- CsHf4ZrScN7 (No. 63): ML-DFT-r2SCAN E_form -1.79 eV per atom
- Y2NiSnSe6 (No. 11): ML-r2SCAN+rVV10 E_form -1.23 eV per atom
- Ti6Ge2Sb (No. 189): ML-DFT-r2SCAN E_form -0.61 eV per atom
- ScZr3N (P21/c): ML-DFT-r2SCAN E_form -0.80 eV per atom